## SrGaSn5(01-12) (space group R-3m)
ML-r2SCAN results
work function: 3.79 eV

## SeAuAl2(131) (space group Cmcm)
ML-r2SCAN results
work function: 4.36 eV

## Cu5Zn4Sn(151) (space group Cmmm)
ML-r2SCAN results
work function: 4.60 eV

## GeTe2 (space group I4/mcm), (310) surface
ML-r2SCAN+rVV10 results
work function: 4.90 eV

## P4Os9Rh3C8(0001) (space group P6_3/mmc)
ML-r2SCAN results
work function: 5.23 eV

## Y2LuS3(10-13) (space group P-3m1)
ML-r2SCAN results
work function: 2.67 eV

## Sc3Mg2Ag (space group P4/mmm), (101) surface
ML-r2SCAN results
work function: 3.33 eV

## tetragonal V5Si3(110)
ML-r2SCAN results
work function: 4.62 eV